Surrogate-model predictions

formula; method; work of interfacial separation [J/m2]
Pnnm PtGe2 (110)/Pm-3m CoGa (110) stack; ML-predicted r2SCAN+rVV10; 1.98
P-3m1 Sc2C (0001)/Pnma NiSi (111) stack; ML-predicted r2SCAN+rVV10; 3.52